Estimates, from a fitted model

Columns: ML-estimated fundamental band gap [eV]; ML-estimated thermal conductivity [W/(m K)]; ML-estimated formation energy [eV/atom]; ML-estimated Young's modulus [GPa]; ML-estimated volume per atom [Å³ per atom]
BO₆Pr₂Ru (space group #14) is 0.95 2.99 -2.88 150 11.8
EuRe₂S₅ is 0.82 2.71 -1.05 90 20
Ga₀.₉₅In₀.₀₅P is 2.25 34.7 -0.51 130 21
SrNa2TiS4 is 2.67 1.41 -1.68 41 23
In₃O₇RbSi (space group #33) is 3.85 2.46 -2.23 130 13.9
ZrInH3N2Cl4 is 3.58 1.53 -1.20 30 18.0
Lu₂O₁₄STe₄ is 4.20 1.16 -1.94 66 14.4
Sr₃Ni₀.₂Cu₁.₈O₅ is 1.34 2.39 -2.22 160 14.1
InO₄Sb is 3.54 29.7 -1.81 230 11.9
AlI₃O₉ is 4.26 1.58 -0.88 61 14.2
Mn₂O₂S₂Sr₂Zn is 2.07 2.04 -1.98 100 17.2
CCl₈Te₂ is 2.73 0.75 -0.39 13 29
AsMg₂O₆Y is 5.24 4.14 -2.87 180 11.7
Cd₀.₉₉Ni₀.₀₁S is 2.47 10.7 -0.77 47 25
V₀.₉₈Ti₀.₀₂O₂ is 0.64 3.26 -2.50 190 10.2
F₂O₉Pb₂Si₄ (space group #12) is 4.99 2.04 -2.78 100 13.1
EuS₄Se₂V₂ is 0.53 1.54 -1.20 56 20
O₄Sc₂Sr is 5.49 4.48 -3.73 210 12.6
Cd0.45Hg0.55Se is 0.70 1.16 -0.44 42 28
As₂O₈SnSr is 4.00 3.61 -1.99 90 14.2
Ga1.9O3Si0.1 is 5.12 6.3 -2.30 210 10.7
RuSi0.82Ge0.18 is 0.29 6.8 -0.60 260 13.1
Sb2Te2AgIn3 is 0.28 1.59 -0.23 45 33
CsAuI2.97Br0.03 is 1.06 0.475 -0.76 17 42
C₂CdN₂S₂ is 4.04 2.06 0.11 20 19.3
CsHgS₃Y is 3.17 0.80 -1.51 46 28
InCu₁.₉Mn₀.₁Br₃ is 2.33 1.18 -0.67 27 26
Ba0.431Sr1.293H2.447F is 3.41 1.99 -1.65 66 15.8
Eu3Sb5S12 is 1.10 0.93 -0.96 44 24
Gd₂Mg₃S₁₆Sb₄ is 1.81 0.93 -0.95 51 23
Cu0.1764Tl0.0036HfSe2 is 0.78 1.30 -1.35 72 24
LiRbS₂Zn is 3.76 1.78 -1.35 55 22